Rough figures, taken from calculations and perturbed at random

With approximate r2SCAN, we obtain for the +2 state of Mg interstitial in zinc-blende GaP a long-range migration barrier (in all three dimensions) of 0.92 eV. With approximate HSE06, we obtain for the La-on-Zr substitution as a nearest neighbour of Y on the Hf sublattice in Hf0.5Zr0.5O2 in hafnia's polar orthorhombic form, with Hf and Zr in alternate (001) planes (remark: the host may rearrange around La_Zr–Y_Hf(+2); the host may rearrange around La_Zr(+1); the host may rearrange around Y_Hf(+1)) a pair binding energy (La_Zr(+1) + Y_Hf(+1) → La_Zr–Y_Hf(+2)) of 1.53 eV. Calculations on the He interstitial in the 0 charge state in Sc2O3 (bixbyite) with approximate HSE06 yield a hopping barrier for long-range diffusion (in all three dimensions) of 1.52 eV. With approximate HSE06, we obtain for the Be_Si-P_C pair in 4H-SiC (space group P63mc) a binding energy for all-neutral constituents of 4.48 eV. With approximate r2SCAN, we obtain for interstitial zinc diffusion in ZrSiO4 (space group I41/amd) (zircon-type, charge +2) a migration enthalpy (along [0 0 1]) of 0.33 eV. With approximate HSE06, we obtain for the 1NN complex of Ga substituting for Ge with N occupying one Ge site in diamond-cubic Ge a E_B (neutral) of 1.37 eV. Calculations on substitutional Ge on the Si sublattice paired with Hf substituting for Si in β-Si3N4 with approximate HSE06 yield a transition level above valence band (0/-2) of 4.67 eV. Calculations on substitutional Ge on the In sublattice paired with Si on the In site in bixbyite In2O3 with approximate HSE06 yield an energy released by the reaction Ge_In(+1) + Si_In(+1) → Ge_In–Si_In(+2) of -0.15 eV.